Estimated by a model fitted to DFT

{"formula": "hexagonal FeSn(0001)/cubic InTe(111) interface", "xc": "ML-estimated r²SCAN+rVV10", "separation work [J/m^2]": 1.2}
{"formula": "cubic Co₂MnSi(110)/cubic V₃Ge(110) interface", "xc": "ML-estimated r²SCAN+rVV10", "separation work [J/m^2]": 4.7}
{"formula": "Fm-3m Li2S(110) on P21/c LaTaO4(100)", "xc": "ML-estimated r²SCAN+rVV10", "separation work [J/m^2]": 1.3}
{"formula": "P63mc GaN(11-20) on Pnnm RuP2(010)", "xc": "ML-estimated r²SCAN+rVV10", "separation work [J/m^2]": 2.2}
{"formula": "P42/mnm IrO2(101) on I4/mcm V5Si3(101)", "xc": "ML-estimated r²SCAN+rVV10", "separation work [J/m^2]": 5.1}
{"formula": "interface between Os(0001) and LaPO₄(001)", "xc": "ML-estimated r²SCAN+rVV10", "remark": "this method failed a lab check: a work of adhesion's change between two substrates", "ideal work of separation (W_sep) [J/m^2]": 1}
{"formula": "cubic YZn(100)/cubic NdSb(100) interface", "xc": "ML-estimated r²SCAN+rVV10", "separation work [J/m^2]": 1.6}
{"formula": "tetragonal MnIr(112)/orthorhombic NiGe(101) interface", "xc": "ML-estimated r²SCAN+rVV10", "separation work [J/m^2]": 3.6}
{"formula": "cubic Nb(110)/cubic PtIn₂(111) interface", "xc": "ML-estimated r²SCAN+rVV10", "separation work [J/m^2]": 2.5}
{"formula": "cubic YAg(110)/orthorhombic Zr₃AlN(021) interface", "xc": "ML-estimated r²SCAN+rVV10", "separation work [J/m^2]": 2.6}
{"formula": "hexagonal Zr(101̄0)/rhombohedral Cr₂O₃(011̄2) interface", "xc": "ML-estimated r²SCAN+rVV10", "remark": "this method failed a lab check: work of separation", "separation work [J/m^2]": 4.1}
{"formula": "Cmcm ZrTe5(010) on P63mc CdBr2(0001) [4H polytype]", "xc": "ML-estimated r²SCAN+rVV10", "remark": "this method failed a lab check: work of separation", "separation work [J/m^2]": 0.2}
{"formula": "cubic ZrN(100)/orthorhombic TaNi₃(001) interface", "xc": "ML-estimated r²SCAN+rVV10", "separation work [J/m^2]": 3}
{"formula": "hexagonal Hf₅Al₃N(101̄0)/cubic RuSi(110) interface", "xc": "ML-estimated r²SCAN+rVV10", "remark": "this method failed a lab check: work of separation", "separation work [J/m^2]": 4}
{"formula": "orthorhombic ZrSi₂(021)/rhombohedral RbLuO₂(101̄4) interface", "xc": "ML-estimated r²SCAN+rVV10", "remark": "this method failed a lab check: work of separation", "separation work [J/m^2]": 0.7}
{"formula": "rhombohedral PdCoO₂(011̄2)/rhombohedral RbTbSe₂(101̄4) interface", "xc": "ML-estimated r²SCAN+rVV10", "remark": "this method failed a lab check: work of separation", "separation work [J/m^2]": 0.8}
{"formula": "tetragonal CaO₂(001)/monoclinic BiVO₄(010) interface", "xc": "ML-estimated r²SCAN+rVV10", "separation work [J/m^2]": 0.6}
{"formula": "interface between Re(0001) and TiB(210)", "xc": "ML-estimated r²SCAN+rVV10", "remark": "this method has passed no lab check, and failed one on pairs that react", "ideal work of separation (W_sep) [J/m^2]": 5.6}
{"formula": "hexagonal Ti(101̄1)/tetragonal ThOS(001) interface", "xc": "ML-estimated r²SCAN+rVV10", "remark": "this method failed a lab check: work of separation", "separation work [J/m^2]": 2.5}
{"formula": "cubic LaSe(100)/cubic NbO(100) interface", "xc": "ML-estimated r²SCAN+rVV10", "separation work [J/m^2]": 2.3}
{"formula": "Fd-3m C(111) on R-3c AlF3(0001)", "xc": "ML-estimated r²SCAN+rVV10", "separation work [J/m^2]": 1}
{"formula": "tetragonal Ta₂Ni(211)/cubic MgSe(100) interface", "xc": "ML-estimated r²SCAN+rVV10", "remark": "this method failed a lab check: work of separation", "separation work [J/m^2]": 1.7}
{"formula": "Pm-3m NbRh3(100) on Pm-3m Na3OCl(100)", "xc": "ML-estimated r²SCAN+rVV10", "remark": "this method failed a lab check: work of separation", "separation work [J/m^2]": 2}
{"formula": "cubic Nb₃Te(100)/tetragonal Ca₄Bi₂O(001) interface", "xc": "ML-estimated r²SCAN+rVV10", "remark": "this method failed a lab check: work of separation", "separation work [J/m^2]": 1.3}
{"formula": "P-6m2 WC(10-10) on P21/c MoO2(010)", "xc": "ML-estimated r²SCAN+rVV10", "separation work [J/m^2]": 1.4}
{"formula": "cubic ZrRu(100)/cubic ThN(100) interface", "xc": "ML-estimated r²SCAN+rVV10", "separation work [J/m^2]": 3.4}
{"formula": "Immm V3B4(001) on Pbam PbZrO3(001)", "xc": "ML-estimated r²SCAN+rVV10", "remark": "this method failed a lab check: work of separation", "separation work [J/m^2]": 3.7}
{"formula": "cubic Rh₂P(110)/orthorhombic Ca₃GeO(121) interface", "xc": "ML-estimated r²SCAN+rVV10", "remark": "this method failed a lab check: work of separation", "separation work [J/m^2]": 1.9}
{"formula": "hexagonal La(0001)/trigonal SnS₂(0001) interface", "xc": "ML-estimated r²SCAN+rVV10", "remark": "this method failed a lab check: work of separation", "separation work [J/m^2]": 3}
{"formula": "Pa-3 PtAs2(100) on Fm-3m AgBr(100)", "xc": "ML-estimated r²SCAN+rVV10", "separation work [J/m^2]": 0.9}
{"formula": "monoclinic Ti₈Se₃(001)/cubic BeTe(110) interface", "xc": "ML-estimated r²SCAN+rVV10", "remark": "this method failed a lab check: work of separation", "separation work [J/m^2]": 1.3}
{"formula": "cubic PrMg(110)/cubic TiC(100) interface", "xc": "ML-estimated r²SCAN+rVV10", "separation work [J/m^2]": 2.2}